Within ML-r2SCAN, the (01-13) facet of Co2La9Sn3 [P-3m1] is found to have a work function of 2.85 eV.
Within ML-HSE06+D3, HgSe3Zn2 [Imm2] is found to have an estimated band gap of 1.43 eV.
An isolated Ir solute atom in Bi [R-3m] was studied in ML-r2SCAN+rVV10, where its heat of solution from its element equals 1.92 eV.
Within ML-r2SCAN+rVV10, monolayer MoSe2 on Fe(100) is found to have a unrelaxed work of separation of 1.16 J/m².